Surrogate-model predictions

Q: What does ML-predicted r2SCAN give for migration of the Ti(Ga)–V(Ga) pair in GaSb (q = -2)?
A: The migration barrier is 1.78 eV.

Task: estimate the ML-estimated HSE06 result for a defect pair of a Be substitutional on B and a Li interstitial defect in zinc blende BN.
Answer: complex binding energy for EF at midgap (positive if bound) 1.25 eV

Q: What does surrogate HSE06 give for a defect pair of a F substitutional on O and a Fe substitutional on Mg in MgO?
A: The complex binding energy for EF at the VBM (positive if bound) is -1.05 eV.

Q: What does ML-estimated HSE06 give for a defect pair of an Al substitutional on Sn and a P substitutional on O in α-SnO?
A: The complex binding energy for (Al(Sn)–P(O))⁰ formed from Al(Sn)⁺ + P(O)⁻ (positive if bound) is 0.63 eV.

Q: What does ML-estimated r2SCAN give for migration of the C(As)–V(As) pair in GaAs (q = 0)?
A: The migration barrier is 2.59 eV.

Q: What does ML-HSE06 give for migration of the Cl(O)–V(O) pair in Y2O3 [Ia-3] (bixbyite, q = -1)?
A: The migration barrier is 3.05 eV.

Q: What does estimated HSE06 give for a defect pair of an Au substitutional on C and a F interstitial defect in 4H-SiC [P6_3mc]?
A: The complex binding energy for (Au(C)–F(i))⁻ formed from Au(C)⁰ + F(i)⁻ (positive if bound) is 1.08 eV.

Q: What does ML-HSE06 give for a defect pair of a Lu substitutional on Zr and an O vacancy in monoclinic ZrO2?
A: The complex binding energy for EF at the CBM (positive if bound) is -0.26 eV.

Q: What does estimated HSE06 give for a defect pair of a Be substitutional on Hf and a vanadium interstitial defect in zircon-type HfSiO4?
A: The complex binding energy for (Be(Hf)–vanadium(i))³⁻ formed from Be(Hf)²⁻ + vanadium(i)⁻ (positive if bound) is 0.48 eV.

Q: What does surrogate HSE06 give for Sc(i) migration in HfO2 [Pca2_1] (polar orthorhombic, q = +1)?
A: The migration barrier is 2.34 eV.

Q: What does estimated HSE06 give for a defect pair of a N substitutional on O and a S substitutional on O in cuprite (Cu2O) (remark: shallow levels aren't counted)?
A: The E(2+/+) - E_VBM is 0.16 eV.

Task: estimate the surrogate HSE06 result for a defect pair of a Fe substitutional on Al and a Co interstitial defect in AlN (remark: shallow levels aren't counted).
Answer: E_CBM - E(−/2−) 0.07 eV

Q: What does ML-HSE06 give for a defect pair of a Mn substitutional on Ge and a W substitutional on Ge in quartz-type GeO2?
A: The complex binding energy for (Mn(Ge)–W(Ge))³⁺ formed from Mn(Ge)⁺ + W(Ge)²⁺ (positive if bound) is -1.08 eV.

Q: What does surrogate HSE06 give for a defect pair of a Cu interstitial defect and a Fe interstitial defect in alpha-Al2O3 [R-3c]?
A: The complex binding energy for (Cu(i)–Fe(i))⁴⁺ formed from Cu(i)²⁺ + Fe(i)²⁺ (positive if bound) is -1.02 eV.

Q: What does ML-HSE06 give for a defect pair of a Ca substitutional on Ga and a Cd substitutional on Ga in monoclinic Ga2O3?
A: The complex binding energy for neutral defects (positive if bound) is 0.38 eV.

Task: estimate the ML-estimated HSE06 result for a defect pair of a Be substitutional on Zr and an I substitutional on O in HfZrO4 [Pc] (alloy with ordered site occupancy) (remark: shallow levels aren't counted).
Answer: E(−/3−) - E_VBM 5.34 eV

Q: What does surrogate HSE06 give for Cd on W's site next to Mg on W's site in 2H-WS2 [P63/mmc] (remark: shallow levels aren't counted)?
A: The E(0/−) - E_VBM is 0.44 eV.

Task: estimate the ML-predicted HSE06 result for a defect pair of an As substitutional on Zn and a Mg substitutional on Zn in ZnSe.
Answer: complex binding energy for neutral defects (positive if bound) 0.18 eV

Q: What does surrogate HSE06 give for a defect pair of a Se substitutional on O and a K interstitial defect in InGaZnO4 [P2/m] (alloy with ordered site occupancy)?
A: The complex binding energy for (Se(O)–K(i))²⁺ formed from Se(O)⁺ + K(i)⁺ (positive if bound) is -0.15 eV.

Q: What does surrogate HSE06 give for a defect pair of an Y substitutional on Si and a Mn interstitial defect in ZrSiO4 [I4_1/amd]?
A: The complex binding energy for (Y(Si)–Mn(i))²⁺ formed from Y(Si)⁻ + Mn(i)³⁺ (positive if bound) is 1.76 eV.

Task: estimate the ML-predicted r2SCAN result for Sn migration by the vacancy mechanism in Si [Fd-3m] (diamond-cubic, on Si's site, paired with a vacancy of Si, charge +2).
Answer: migration barrier 1.69 eV

Task: estimate the surrogate r2SCAN result for Cu migration by the interstitial mechanism in Sc2O3 [Ia-3] (bixbyite, charge +1).
Answer: migration barrier 0.85 eV

Q: What does ML-r2SCAN give for Br(i) migration in CdTe (q = -1)?
A: The migration barrier is 0.82 eV.

Q: What does ML-r2SCAN give for F(i) migration in SrTiO3 [I4/mcm] (tetragonal, q = -1)?
A: The migration barrier is 1.08 eV.

Q: What does estimated HSE06 give for a defect pair of a Cd substitutional on In and an In vacancy in cubic In2O3?
A: The complex binding energy for (Cd(In)–V(In))⁴⁻ formed from Cd(In)⁻ + V(In)³⁻ (positive if bound) is -1.05 eV.

Q: What does ML-predicted HSE06 give for a defect pair of a Nb substitutional on Si and a N interstitial defect in alpha-quartz SiO2?
A: The complex binding energy for (Nb(Si)–N(i))⁻ formed from Nb(Si)⁰ + N(i)⁻ (positive if bound) is 1.04 eV.

Task: estimate the estimated r2SCAN result for migration of the Ni(C)–V(C) pair in C [Fd-3m] (diamond-cubic, q = -2).
Answer: migration barrier 6.64 eV

Q: What does estimated HSE06 give for a defect pair of a F interstitial defect and a vanadium interstitial defect in InP (remark: shallow levels aren't counted)?
A: The E(2+/+) - E_VBM is 0.61 eV.

Task: estimate the estimated HSE06 result for a defect pair of an Ag substitutional on Zn and a Ni substitutional on Zn in cubic ZnS.
Answer: complex binding energy for neutral defects (positive if bound) 0.23 eV

Task: estimate the surrogate r2SCAN result for migration of the Cu(Zn)–V(Zn) pair in ZnTe (q = -1).
Answer: migration barrier 1.28 eV

Q: What does ML-predicted HSE06 give for Ca on Be's site next to F on O's site in wurtzite BeO [P63mc]?
A: The complex binding energy for (Ca(Be)–F(O))³⁻ formed from Ca(Be)⁰ + F(O)³⁻ (positive if bound) is 2.26 eV.

Task: estimate the ML-estimated HSE06 result for a defect pair of a Cu substitutional on Ga and a H interstitial defect in GaN.
Answer: complex binding energy for (Cu(Ga)–H(i))⁰ formed from Cu(Ga)⁻ + H(i)⁺ (positive if bound) 1.49 eV